Estimates for ideal, clean interfaces

1. P63/mmc Sr(0001) on Fm-3m PbSe(100): ML-r2SCAN+rVV10 (remark: this method failed a lab check: work of separation) work of separation (WoS) 1.41 J m⁻²
2. orthorhombic Nb5B6(010)/cubic Cs2PtCl6(100) interface: ML-r2SCAN+rVV10 (remark: this method failed a lab check: work of separation) work of separation (WoS) 0.59 J m⁻²
3. hexagonal Nb2AlC(0001)/hexagonal Sc5Si3(0001) interface: ML-r2SCAN+rVV10 work of separation (WoS) 4.18 J m⁻²
4. hexagonal NbAu2(10-11)/hexagonal GaN(0001)B interface: ML-r2SCAN+rVV10 (remark: this method failed a lab check: work of separation) work of separation (WoS) 2.33 J m⁻²
5. C2/m Pt3Si(10-1) on P-4m2 InGaSb2(100) [zincblende (110)]: ML-r2SCAN+rVV10 (remark: this method failed a lab check: work of separation) work of separation (WoS) 1.8 J m⁻²
6. cubic PbTe(100)/tetragonal InGaSb2(001) [zincblende (100)] interface: ML-r2SCAN+rVV10 work of separation (WoS) 0.7 J m⁻²
7. hexagonal MnSb(10-11)/orthorhombic YGe(010) interface: ML-r2SCAN+rVV10 work of separation (WoS) 2.04 J m⁻²
8. Ru(0001)/MoSi-terminated Mo3Si(001): ML-r2SCAN+rVV10 (remark: this method has passed no lab check, and failed one on pairs that react) interfacial cleavage energy 4.91 J m⁻²
9. rhombohedral Ni3S2(10-11)/rhombohedral NaBiO3(0001) interface: ML-r2SCAN+rVV10 (remark: this method failed a lab check: work of separation) work of separation (WoS) 0.76 J m⁻²
10. cubic YB6(110)/hexagonal LaSeF(10-10) interface: ML-r2SCAN+rVV10 (remark: this method failed a lab check: work of separation) work of separation (WoS) 0.74 J m⁻²
11. P4/mmm BaNb4O6(100) on P4/nmm AcOCl(001): ML-r2SCAN+rVV10 (remark: this method failed a lab check: work of separation) work of separation (WoS) 0.72 J m⁻²
12. P-Ti3AlC(100)/orthorhombic BaPd(010) interface: ML-r2SCAN+rVV10 work of separation (WoS) 1.19 J m⁻²
13. tetragonal Sn(110)/α-GaF3(0001) interface: ML-r2SCAN+rVV10 (remark: this method failed a lab check: work of separation) work of separation (WoS) 1.21 J m⁻²
14. orthorhombic IrSi(101)/body-centered cubic Na(100) interface: ML-r2SCAN+rVV10 work of separation (WoS) 1.53 J m⁻²
15. cubic YSb(100)/cubic HfPdSn(100) interface: ML-r2SCAN+rVV10 (remark: this method failed a lab check: work of separation) work of separation (WoS) 2.3 J m⁻²
16. MAX-phase V2GaC(0001)/orthorhombic RuSb2(010) interface: ML-r2SCAN+rVV10 (remark: this method failed a lab check: work of separation) work of separation (WoS) 2.99 J m⁻²
17. Pnma NiSi(001) on Cmc21 Rb2Se3(110): ML-r2SCAN+rVV10 (remark: this method failed a lab check: work of separation) work of separation (WoS) 0.7 J m⁻²
18. Pm-3m SrTl(110) on I4mm BaSrTi2O6(100) [perovskite (110)]: ML-r2SCAN+rVV10 (remark: this method failed a lab check: work of separation) work of separation (WoS) 1.53 J m⁻²
19. tetragonal CuAlSe2(103)/palmierite-type Ba3P2O8(0001) interface: ML-r2SCAN+rVV10 work of separation (WoS) 0.39 J m⁻²
20. I4/mcm CuAl2(110) on Fm-3m PaN(111): ML-r2SCAN+rVV10 work of separation (WoS) 3.03 J m⁻²
21. R-3c Ni3C(11-23) on P63/mmc TaS2(0001): ML-r2SCAN+rVV10 work of separation (WoS) 1.77 J m⁻²
22. tetragonal TiAl(101)/NaCl-type GdSb(100) interface: ML-r2SCAN+rVV10 work of separation (WoS) 2.06 J m⁻²
23. Pm-3m SrHg(100) on I41/amd In2S3(001): ML-r2SCAN+rVV10 (remark: this method failed a lab check: work of separation) work of separation (WoS) 2.24 J m⁻²
24. P4/nmm PrOBr(001) on F-43m CdS(110): ML-r2SCAN+rVV10 work of separation (WoS) 0.32 J m⁻²
25. monoclinic TaTe2(20-1)/tetragonal NbPd3(101) interface: ML-r2SCAN+rVV10 work of separation (WoS) 2.15 J m⁻²
26. RuAl(110)/MoSi2(001): ML-r2SCAN+rVV10 (remark: this method has passed no lab check, and failed one on pairs that react) interfacial cleavage energy 4.2 J m⁻²
27. Cu(001)/TiAl-terminated Ti3AlC(001): ML-r2SCAN+rVV10 (remark: this method has passed no lab check, and failed one on pairs that react) interfacial cleavage energy 3.07 J m⁻²
28. cubic CoSi(100)/cubic SrTiO3(100) interface: ML-r2SCAN+rVV10 (remark: this method failed a lab check: work of separation) work of separation (WoS) 1.5 J m⁻²
29. Im-3m Mo(110) on F-43m CdSe(100): ML-r2SCAN+rVV10 (remark: this method failed a lab check: work of separation) work of separation (WoS) 2.42 J m⁻²
30. Co2Si-type Ni2Ge(001)/3C-Ag(111) interface: ML-r2SCAN+rVV10 work of separation (WoS) 2.61 J m⁻²
31. cubic BaO(100)/tetragonal LaCuOSe(102) interface: ML-r2SCAN+rVV10 work of separation (WoS) 1.03 J m⁻²
32. I4/mmm In(101) on Pnma ThSe2(101): ML-r2SCAN+rVV10 (remark: this method failed a lab check: work of separation) work of separation (WoS) 0.51 J m⁻²